Surrogate-model predictions

When a pair made of a copper interstitial defect and a lithium interstitial defect (Cu(i)–Li(i)) in baddeleyite-type HfO2 is calculated with estimated hybrid DFT (HSE06), the Eb (Fermi level at the host's own trapped hole's level, positive means attraction) is -0.4 eV. We ran ML-estimated hybrid DFT (HSE06) on a pair made of a calcium substitutional on zirconium and a manganese substitutional on zirconium (CaZr–MnZr) in m-O2Zr (remark: shallow levels aren't counted) and found that its E(+/0) - E_VBM is 0.92 eV. When a pair made of a chlorine substitutional on silicon and an oxygen substitutional on carbon (ClSi–OC) in 4H-CSi [P6_3mc, No. 186] is calculated with estimated hybrid DFT (HSE06) (remark: shallow levels aren't counted), the E(3+/2+) - E_VBM is 0.51 eV. We ran ML-predicted hybrid DFT (HSE06) on a pair made of a carbon substitutional on nitrogen and a carbon interstitial defect (C(N)–C(i)) in wurtzite AlN (remark: shallow levels aren't counted) and found that its E(+/0) - E_VBM is 3 eV. When Na on In's site next to Na on In's site in zinc-blende InP [F-43m] is calculated with ML-hybrid DFT (HSE06) (remark: shallow levels aren't counted), the E(2-/3-) - E_VBM is 0.89 eV. When a pair made of a lutetium substitutional on aluminum and a zinc substitutional on aluminum (LuAl–ZnAl) in alpha-Al2O3 is calculated with ML-hybrid DFT (HSE06), the Eb (Lu(Al)⁰ + Zn(Al)⁰ ⇌ (Lu(Al)–Zn(Al))⁰, positive means attraction) is 0.28 eV. We ran ML-hybrid DFT (HSE06) on a pair made of a beryllium substitutional on lanthanum and a cobalt interstitial defect (Be(La)–Co(i)) in hexagonal La2O3 [P-3m1, No. 164] and found that its Eb (Be(La)⁻ + Co(i)⁺ ⇌ (Be(La)–Co(i))⁰, positive means attraction) is 1.09 eV. When a pair made of a hafnium-on-silicon antisite and a magnesium substitutional on hafnium (HfSi–MgHf) in hafnon (HfO4Si) is calculated with ML-estimated hybrid DFT (HSE06) (remark: shallow levels aren't counted), the E_CBM - E(2+/+) is 7.11 eV.